Estimates from a network trained on simulations for known or invented materials (not simulated directly).

crystal	method	remark	energy of formation [eV/atom]
Sn₁₇.₉Al₁₂.₈Ga₅.₈O₆₃.₆ glass	ML-r2SCAN+rVV10	a learned potential made the glass	-2.2
non-crystalline FeSiB (atomic ratio Fe:Si:B = 89:5:6)	ML-DFT-r2SCAN	a learned potential made the glass	0.1
In₃₆.₄Ba₄.₅O₅₉.₁ glass	ML-r2SCAN+rVV10	a learned potential made the glass	-1.9
Ti₁₈.₆Hf₆.₅Al₆.₂Si₃.₁O₆₅.₆ glass	ML-r2SCAN+rVV10	a learned potential made the glass	-3.3
amorphous Si76Mg24 oxide	ML-r2SCAN+rVV10	a learned potential made the glass	-3.0
BaSbSe glass (atomic ratio Ba:Sb:Se = 32:22:46)	ML-r2SCAN+rVV10	a learned potential made the glass	-1.1
Si₁₆.₇Zr₈.₉B₈.₉Ca₄.₃O₄₅.₂N₁₅.₉ glass	ML-r2SCAN+rVV10	a learned potential made the glass	-2.6
Ta₂₄.₈Ge₄.₄O₇₀.₈ glass	ML-r2SCAN+rVV10	a learned potential made the glass	-2.8
amorphous N37Si30H27O6 at 2.982 g/cm³	ML-r2SCAN+rVV10	a learned potential made the glass	-0.8
non-crystalline HfNiB (atomic ratio Hf:Ni:B = 44:36:20)	ML-DFT-r2SCAN	a learned potential made the glass	-0.4
YSe glass (atomic ratio Y:Se = 8:92)	ML-r2SCAN+rVV10	a learned potential made the glass	-0.1
amorphous Al66Y17Si12Ti5 oxide	ML-r2SCAN+rVV10	a learned potential made the glass	-3.3
amorphous Zr76Mg24 oxynitride with 46% N	ML-r2SCAN+rVV10	a learned potential made the glass	-2.6
Si₂₀.₈Al₈.₆La₆.₅O₆₄.₂ glass	ML-r2SCAN+rVV10	a learned potential made the glass	-3.2
non-crystalline FeCoB (atomic ratio Fe:Co:B = 65:25:10)	ML-DFT-r2SCAN	a learned potential made the glass	0.1
amorphous Co92Zr8 at 2.508 g/cm³	ML-r2SCAN+rVV10	a learned potential made the glass	0.2